However they are worded, all statements below give machine-learned estimates of the named method's results, not calculations or measurements. Some random noise has been added.

System: SiGe with La on the Si sublattice sitting right next to the Ru_Ge substitutional defect; functional: ML-HSE06; defect-pair binding energy (all species neutral, positive for attraction): 1.52 eV.
With ML-r2SCAN, the relaxed work of separation (impurity left on the energetically preferred surface) for W(110) on HfO2(110) (polar orthorhombic hafnia structure) with 1/2 ML of N where the two meet (remark: not checked against measurements) is 1.2 J/m².
Based on ML-HSE06, the neutral complex binding energy for the nearest-neighbour pair of the Au interstitial and Sb on a host lattice site in Ge (Fd-3m) is estimated at 0.6 eV.
The ML-HSE06 value of the defect-pair binding energy for the Cl_O substitutional defect in the first coordination shell of Na at a site normally held by Ge in rutile GeO2 (remark: all defects neutral) is about 4.44 eV.
Within the ML-HSE06 approximation, the binding energy for a complex of Mn substituting for Zn and a single Sb atom replacing O at nearest-neighbour separation in wurtzite ZnO (remark: all defects neutral) takes the value about 1.82 eV.
Evaluating the binding energy (energy released when two neutral defects form a neutral pair) for an interstitial Ti atom in the first coordination shell of the Sb_O substitutional defect in α-Al2O3 with ML-HSE06 gives 5.7 eV.
This section concerns Au(001) on TaC(001) (rock salt structure) with an amount of O equivalent to 1/3 ML where the two meet (remark: this method has passed no lab check, and failed one on pairs that react), whose relaxed film-substrate work of separation in ML-r2SCAN+rVV10 is 0.99 J/m².
Evaluating the interfacial dopant segregation energy for interstitial Cu at the boundary between Ge(110) and a film of Zr3Si2 (remark: an idealized interface) with ML-r2SCAN gives -1.3 eV.
The dopant segregation energy obtained with ML-r2SCAN for interstitial Mo at the boundary between Si(110) and a film of VGe2 (remark: an idealized interface) is -1.9 eV.
ML-r2SCAN relaxed film-substrate work of separation for RuAl(110) bonded to CrB-type TaB(111) with Zr at an areal density of 13.8 nm^-2 in between (remark: not checked against measurements): about 3.3 J/m².
In this work, the interface segregation energy (referenced to the dopant inside the semiconductor, negative if the best interface site attracts it) for an extra C atom between lattice sites at the Si(001) face beneath a layer of ZrAg (remark: an idealized interface) at the ML-r2SCAN level is -3.7 eV.
The ML-HSE06 prediction for the defect-pair binding energy (all species neutral, positive for attraction) of Se at a site normally held by O as a nearest neighbour of the Nb_Mg substitutional defect in MgO is 0.20 eV.
The ML-HSE06 value of the interstitial detachment energy (cost of moving the added interstitial far from the cluster, all species neutral) for a single BV defect in germanium with an extra Al atom between lattice sites attached is about 5.75 eV.
We consider an interstitial Fe atom at the plane of contact between amorphous Y0.6B0.4O1.5 and Si(001) (remark: an idealized interface; a learned potential made the glass), for which the ML-r2SCAN interfacial segregation energy is 0.0 eV.
